ML estimates for materials that may not exist

AcPCN (P-1) was studied in ML-DFT-r2SCAN, where its ε_∞ equals 6.41. BaP (P-62m, #189) was studied in ML-r²SCAN and r²SCAN+rVV10, where its ε_∞ equals 6.96. Within ML-DFT-r2SCAN, Cs2As2Pd7S11 (P21, #4) is found to have an electronic contribution to the dielectric constant from r2SCAN of 7.45. K2Ni(SeO4)2·2H2O (P-1, #2) was studied in ML-DFT-HSE06, where its ε_∞ equals 2.56. Sr8Si3Ge8O30 (P41, #76) was studied in ML-HSE06, on the structure from r²SCAN+rVV10, where its ion-clamped dielectric constant from the HSE06 hybrid functional equals 2.94. Within ML-r²SCAN and HSE06, Ba2Mn2O4Se (C2/m, #12) is found to have an ε_∞ of 4.50. Within ML-r²SCAN+U and HSE06, NiMoF6 (R-3, #148) is found to have an ε_∞ of 2.53. Ga2TeSe2 (I41md, #109) was studied in ML-DFT-HSE06, where its ε_∞ equals 6.26. Within ML-DFT-HSE06, K2Te2O7 (C2/c, #15) is found to have an ε_∞ of 2.94. Within ML-DFT-HSE06, calcium heptafluorotantalate (Pa-3, #205) is found to have an ε_∞ of 2.24. CdIn4Ag2GeS7 (Pmn21, #31) was studied in ML-DFT-r2SCAN, where its ε_∞ equals 7.84. BaMnMoO6 (P312) was studied in ML-DFT-HSE06, where its ε_∞ equals 4.58. Tc2B5H10N3O5 (P21) was studied in ML-DFT-HSE06, where its ε_∞ equals 3.39. Within ML-r²SCAN and HSE06, Tl4CrPb5IO12 (C2/c) is found to have an ε_∞ of 5.56. BaCaTb4O8 (Pmc21, #26) was studied in ML-PBE0, where its ε_∞ equals 3.77. Within ML-DFT-HSE06, SrDy2BeO5 (Immm, #71) is found to have an ε_∞ of 3.75.